Estimates for ideal, clean interfaces

CrB(010) (Cmcm) on top of RbMnF3(100) (Pm-3m); ML-r²SCAN+rVV10 (remark: this method failed a lab check: work of separation); W_sep 2.1 J/m2
ScGe(111) (Cmcm) on top of Yb(111) (Fm-3m); ML-r²SCAN+rVV10; W_sep 1.9 J/m2
P-3m1 Ta2C(0001) on Fd-3m Si(110); ML-r²SCAN+rVV10 (remark: this method failed a lab check: work of separation); W_sep 4.3 J/m2
IrO2(101) (P4_2/mnm) on top of NbB(010) (Cmcm); ML-r²SCAN+rVV10; W_sep 5.3 J/m2
Fm-3m Au(100) on P42/mnm MgF2(100); ML-r²SCAN+rVV10 (remark: this method failed a lab check: work of separation); W_sep 0.3 J/m2
Ti2AlC(0001) (P6_3/mmc) on top of CuS2(100) (Pa-3); ML-r²SCAN+rVV10; W_sep 5.3 J/m2
GdSb(100) (Fm-3m) on top of BaNb7O9(001) (P4/mmm); ML-r²SCAN+rVV10; W_sep 1.8 J/m2
CuAu(101) (P4/mmm) on top of AgAlTe2(110) (I-42d); ML-r²SCAN+rVV10 (remark: this method failed a lab check: work of separation); W_sep 1.3 J/m2
MgBr2(0001) (P-3m1) on top of TlI(001) (Cmcm); ML-r²SCAN+rVV10; W_sep 0.2 J/m2
Pm-3m HfIr3(100) on Fm-3m Al(100); ML-r²SCAN+rVV10; W_sep 6.9 J/m2
Te(10-10) (P3_121) on top of CaMg2Bi2(10-11) (P-3m1); ML-r²SCAN+rVV10; W_sep 0.4 J/m2
Pt(100) (Fm-3m) on top of Hf5Te4(110) (I4/m); ML-r²SCAN+rVV10; W_sep 3.1 J/m2